Machine-learning estimates, not calculations

We ran estimated HSE06 on a pair made of a Sn dopant on a Si site and a W dopant on a Hf site (Sn_Si–W_Hf) in hafnon (HfSiO4) (remark: shallow levels aren't counted) and found that its transition level above valence band (0/-2) is 5.5 eV.

When a pair made of a P dopant on an O site and a Se dopant on an O site (P_O–Se_O) in rutile SnO2 is calculated with ML-HSE06 (remark: shallow levels aren't counted), the transition level above valence band (+3/+1) is 1.53 eV.

We ran ML-HSE06 on a pair made of a Ta dopant on a Hf site and the Cu interstitial (Ta_Hf–Cu_i) in m-HfO2 (remark: shallow levels aren't counted) and found that its transition level above valence band (0/-1) is 4.84 eV.

We ran ML-estimated HSE06 on a pair made of a Cd dopant on a Ge site and a Ti dopant on a Ge site (Cd_Ge–Ti_Ge) in α-quartz GeO2 (remark: shallow levels aren't counted) and found that its transition level above valence band (0/-1) is 2.03 eV.

When a pair made of the Be interstitial and the Na interstitial (Be_i–Na_i) in cubic diamond (C) is calculated with ML-HSE06 (remark: shallow levels aren't counted), the transition level above valence band (+2/+1) is 1.98 eV.

We ran ML-HSE06 on a pair made of a N dopant on an As site and an O dopant on an As site (N_As–O_As) in zinc-blende AlAs (remark: shallow levels aren't counted) and found that its transition level above valence band (+1/0) is 1.22 eV.

We ran ML-HSE06 on a pair made of a S dopant on an O site and the H interstitial (S_O–H_i) in cubic Y2O3 (remark: shallow levels aren't counted) and found that its transition level above valence band (+1/-1) is 3.58 eV.

When a pair made of a Mn dopant on a Mg site and a N dopant on an O site (Mn_Mg–N_O) in rock-salt MgO is calculated with ML-predicted HSE06 (remark: shallow levels aren't counted), the transition level above valence band (-1/-2) is 6.44 eV.

When a pair made of a Zn dopant on a Ga site and the Cr interstitial (Zn_Ga–Cr_i) in monoclinic Ga2O3 is calculated with ML-estimated HSE06 (remark: shallow levels aren't counted), the transition level above valence band (+2/+1) is 1.86 eV.

We ran ML-estimated HSE06 on a pair made of a K dopant on a Ga site and a Mn dopant on a Ga site (K_Ga–Mn_Ga) in α-GaN (remark: shallow levels aren't counted) and found that its transition level above valence band (+1/0) is 0.68 eV.

We ran ML-HSE06 on a pair made of a C dopant on an O site and a Sb dopant on a Zr site (C_O–Sb_Zr) in ordered Hf0.5Zr0.5O2 [#7] (alloy in an ordered configuration) (remark: shallow levels aren't counted) and found that its transition level above valence band (+7/+5) is 1.91 eV.

When Si on Zr's site next to a vacancy of Si in ZrSiO4 [I41/amd] is calculated with ML-estimated HSE06 (remark: shallow levels aren't counted), the transition level above valence band (0/-1) is 2.17 eV.

When a pair made of a F dopant on an O site and the K interstitial (F_O–K_i) in cubic Sc2O3 is calculated with ML-estimated HSE06 (remark: shallow levels aren't counted), the transition level above valence band (+2/0) is 4.87 eV.

When a pair made of a Be dopant on a Si site and a F dopant on an O site (Be_Si–F_O) in α-quartz SiO2 [#154] is calculated with surrogate HSE06 (remark: shallow levels aren't counted), the transition level above valence band (+1/0) is 0.77 eV.

When a pair made of a Te dopant on a F site and the N interstitial (Te_F–N_i) in CaF2 [#225] is calculated with ML-HSE06 (remark: shallow levels aren't counted), the transition level above valence band (+1/0) is 3.91 eV.

When K on In's site next to Ti on In's site in bixbyite In2O3 [Ia-3] is calculated with estimated HSE06 (remark: shallow levels aren't counted), the transition level above valence band (+2/+1) is 0.15 eV.

When a pair made of a Ta dopant on a Zn site and interstitial Zn (Ta_Zn–Zn_i) in B4 ZnO is calculated with surrogate HSE06 (remark: shallow levels aren't counted), the transition level above valence band (+3/+2) is 1.93 eV.

We ran surrogate HSE06 on Si on Ga's site next to interstitial Cl in zinc-blende GaSb [F-43m] (remark: shallow levels aren't counted) and found that its transition level above valence band (+2/0) is 0.13 eV.

When Cl on Se's site next to Sc on W's site in 2H-WSe2 [P63/mmc] is calculated with surrogate HSE06 (remark: shallow levels aren't counted), the transition level above valence band (0/-1) is 0.27 eV.

We ran surrogate HSE06 on a pair made of a Be dopant on a Zr site and the F interstitial (Be_Zr–F_i) in monoclinic ZrO2 [#14] (remark: shallow levels aren't counted) and found that its transition level above valence band (-1/-3) is 2.29 eV.

When Li on Zn's site next to Mn on Zn's site in InGaZnO4 [P2/m] (an ordered alloy) is calculated with estimated HSE06 (remark: shallow levels aren't counted), the transition level above valence band (+2/+1) is 0.45 eV.

When a pair made of a B dopant on a La site and a Zn dopant on a La site (B_La–Zn_La) in A-La2O3 is calculated with surrogate HSE06 (remark: shallow levels aren't counted), the transition level above valence band (+2/+1) is 0.67 eV.

When a pair made of a C dopant on a B site and a W dopant on a B site (C_B–W_B) in h-BN is calculated with surrogate HSE06 (remark: shallow levels aren't counted), the transition level above valence band (0/-1) is 4.65 eV.

We ran ML-HSE06 on As on Ga's site next to Na on Ga's site in zinc-blende GaAs [F-43m] (remark: shallow levels aren't counted) and found that its transition level above valence band (0/-1) is 1.07 eV.